Estimated by a model fitted to DFT

Q: What does ML-r2SCAN+rVV10 give for the TaSe3(10-1)/Ti2C(111) interface?
A: The work of separation is 2.99 J/m².